Estimated by a model fitted to DFT

We ran ML-predicted r2SCAN on Hf(i)^+3 in SnO in P4/nmm (tetragonal) and found that its kinetic barrier to long-range diffusion is 1.2 eV.
We ran ML-estimated r2SCAN on Ti atom at an interstitial site carrying total charge +4 in Si3N4 (β-phase) and found that its migration barrier is 0.64 eV.
When O-site Se with an adjacent O vacancy with charge +2 in α-quartz SiO2 is calculated with estimated r2SCAN, the long-range migration barrier is 3.94 eV.
We ran ML-r2SCAN on vacancy-mediated Li_Sc (V_Sc partner), q = -5 in Sc2O3 (bixbyite) and found that its migration enthalpy is 1.84 eV.
When vacancy-mediated C diffusion in InP in F-43m (zinc-blende, on P's site, paired with a vacancy of P, charge -2) is calculated with ML-estimated r2SCAN, the activation energy for migration is 2.08 eV.
We ran surrogate r2SCAN on Cd migration by the vacancy mechanism in Si in Fd-3m (diamond-cubic, on Si's site, paired with a vacancy of Si, charge +2) and found that its kinetic barrier to long-range diffusion is 1.72 eV.
When O(i), q = 0 in diamond is calculated with ML-estimated r2SCAN, the migration barrier is 3.51 eV.
When K_Ga with a neighbouring V_Ga [-5] in Ga2O3 in C2/m (β-phase) is calculated with estimated r2SCAN, the kinetic barrier to long-range diffusion is 2.29 eV.
We ran estimated HSE06 on Mo migration by the vacancy mechanism in In2O3 in Ia-3 (bixbyite, on In's site, paired with a vacancy of In, charge 0) and found that its kinetic barrier to long-range diffusion is 3.06 eV.
When the +1 state of the Nb interstitial in InGaAs2 (ordered zinc-blende) is calculated with surrogate r2SCAN, the long-range migration barrier is 0.87 eV.
When interstitial La atoms with charge +3 in zinc-blende BAs is calculated with ML-predicted HSE06, the migration barrier is 2.45 eV.
We ran estimated r2SCAN on Se_O–V_O pair, q = +2 in wurtzite BeO and found that its rate-limiting migration barrier is 3.05 eV.